amorphous As83Al17 oxynitride with 30% N | ML-DFT (r2SCAN) (remark: a learned potential made the glass) | formation energy E$_{f}$ -1.55 eV atom⁻¹
a-Se-Sb-Si-As-S (26 at.% Sb, 14 at.% Si, 11 at.% As and 11 at.% S, balance Se) | ML-r2SCAN+D3 (remark: a learned potential made the glass) | formation energy E$_{f}$ -0.22 eV atom⁻¹
a-SiLaScON (19.6 at.% Si, 11.6 at.% La, 7.3 at.% Sc, 49.2 at.% O and 12.3 at.% N) | ML-DFT (r2SCAN) (remark: a learned potential made the glass) | formation energy E$_{f}$ -2.94 eV atom⁻¹
amorphous Sb57Ta43 oxynitride with 19% N | ML-DFT (r2SCAN) (remark: a learned potential made the glass) | formation energy E$_{f}$ -1.96 eV atom⁻¹
a-Se-S-Ge-Sb (39 at.% S, 15 at.% Ge and 5 at.% Sb, balance Se) | ML-r2SCAN+D3 (remark: a learned potential made the glass) | formation energy E$_{f}$ -0.08 eV atom⁻¹
a-SiYLaON (23.4 at.% Si, 7.8 at.% Y, 7.8 at.% La, 42.7 at.% O and 18.3 at.% N) | ML-DFT (r2SCAN) (remark: a learned potential made the glass) | formation energy E$_{f}$ -2.67 eV atom⁻¹
amorphous Si82Sr13Sc5 oxynitride with 21% N | ML-DFT (r2SCAN) (remark: a learned potential made the glass) | formation energy E$_{f}$ -2.56 eV atom⁻¹
amorphous S88La12 oxide | ML-DFT (r2SCAN) (remark: a learned potential made the glass) | formation energy E$_{f}$ -2.21 eV atom⁻¹
a-S-Ge-Sb (19 at.% Ge and 10 at.% Sb, balance S) | ML-r2SCAN+D3 (remark: a learned potential made the glass) | formation energy E$_{f}$ -0.19 eV atom⁻¹
a-AlSiON (21.1 at.% Al, 17.2 at.% Si, 53.1 at.% O and 8.6 at.% N) | ML-DFT (r2SCAN) (remark: a learned potential made the glass) | formation energy E$_{f}$ -2.71 eV atom⁻¹
amorphous Si75Al16Ti9 oxynitride with 11% N | ML-DFT (r2SCAN) (remark: a learned potential made the glass) | formation energy E$_{f}$ -2.71 eV atom⁻¹
a-S-As-Ge (23 at.% As and 11 at.% Ge, balance S) | ML-r2SCAN+D3 (remark: a learned potential made the glass) | formation energy E$_{f}$ -0.13 eV atom⁻¹
a-ScSiTiON (23.3 at.% Sc, 13.8 at.% Si, 2.4 at.% Ti, 47.2 at.% O and 13.3 at.% N) | ML-DFT (r2SCAN) (remark: a learned potential made the glass) | formation energy E$_{f}$ -2.90 eV atom⁻¹
amorphous aluminum silicon yttrium oxide (Si/(Al+Si+Y) = 0.31, Y/(Al+Si+Y) = 0.11) | ML-DFT (r2SCAN) (remark: a learned potential made the glass) | formation energy E$_{f}$ -3.14 eV atom⁻¹
amorphous aluminum yttrium silicon lanthanum oxide (Y/(Al+Y+Si+La) = 0.29, Si/(Al+Y+Si+La) = 0.27, La/(Al+Y+Si+La) = 0.09) | ML-DFT (r2SCAN) (remark: a learned potential made the glass) | formation energy E$_{f}$ -3.35 eV atom⁻¹
a-Se-Si-As (17 at.% Si and 5 at.% As, balance Se) | ML-r2SCAN+D3 (remark: a learned potential made the glass) | formation energy E$_{f}$ -0.17 eV atom⁻¹
a-S-Si-As (12 at.% Si and 3 at.% As, balance S) | ML-r2SCAN+D3 (remark: a learned potential made the glass) | formation energy E$_{f}$ -0.19 eV atom⁻¹
a-Si-Se-As (38 at.% Se and 7 at.% As, balance Si) | ML-r2SCAN+D3 (remark: a learned potential made the glass) | formation energy E$_{f}$ -0.24 eV atom⁻¹
a-Ga-Se-Sb-S-Al (23 at.% Se, 13 at.% Sb, 13 at.% S and 4 at.% Al, balance Ga) | ML-r2SCAN+D3 (remark: a learned potential made the glass) | formation energy E$_{f}$ -0.43 eV atom⁻¹
a-TeAlYON (22.9 at.% Te, 12.9 at.% Al, 1.1 at.% Y, 55.5 at.% O and 7.6 at.% N) | ML-DFT (r2SCAN) (remark: a learned potential made the glass) | formation energy E$_{f}$ -1.90 eV atom⁻¹
amorphous As48Ge11Te37Se4 | ML-r2SCAN+D3 (remark: a learned potential made the glass) | formation energy E$_{f}$ 0.10 eV atom⁻¹
a-Si-Se-Sb (48 at.% Se and 3 at.% Sb, balance Si) | ML-r2SCAN+D3 (remark: a learned potential made the glass) | formation energy E$_{f}$ -0.26 eV atom⁻¹
a-O-Ge (16 at.% Ge, balance O) | ML-r2SCAN+D3 (remark: a learned potential made the glass) | formation energy E$_{f}$ -2.02 eV atom⁻¹
a-Se-S-Sb-As (43 at.% S, 8 at.% Sb and 5 at.% As, balance Se) | ML-r2SCAN+D3 (remark: a learned potential made the glass) | formation energy E$_{f}$ 0.04 eV atom⁻¹
amorphous Sb29Ga5Si4Se62 | ML-r2SCAN+D3 (remark: a learned potential made the glass) | formation energy E$_{f}$ -0.26 eV atom⁻¹
amorphous Si30Sb45Te25 | ML-r2SCAN+D3 (remark: a learned potential made the glass) | formation energy E$_{f}$ 0.07 eV atom⁻¹
a-SiAlLaON (22.5 at.% Si, 12.5 at.% Al, 5.2 at.% La, 36.5 at.% O and 23.3 at.% N) | ML-DFT (r2SCAN) (remark: a learned potential made the glass) | formation energy E$_{f}$ -2.31 eV atom⁻¹
a-Se-As-Te-Ge (37 at.% As, 15 at.% Te and 8 at.% Ge, balance Se) | ML-r2SCAN+D3 (remark: a learned potential made the glass) | formation energy E$_{f}$ 0.00 eV atom⁻¹
a-Si-As (15 at.% As, balance Si) | ML-r2SCAN+D3 (remark: a learned potential made the glass) | formation energy E$_{f}$ -0.43 eV atom⁻¹
a-S-Ge-Te-Si (28 at.% Ge, 23 at.% Te and 10 at.% Si, balance S) | ML-r2SCAN+D3 (remark: a learned potential made the glass) | formation energy E$_{f}$ -0.23 eV atom⁻¹
amorphous Mg69Ge31 oxide | ML-DFT (r2SCAN) (remark: a learned potential made the glass) | formation energy E$_{f}$ -2.58 eV atom⁻¹
a-SiSrON (33.6 at.% Si, 5 at.% Sr, 39.9 at.% O and 21.5 at.% N) | ML-DFT (r2SCAN) (remark: a learned potential made the glass) | formation energy E$_{f}$ -2.24 eV atom⁻¹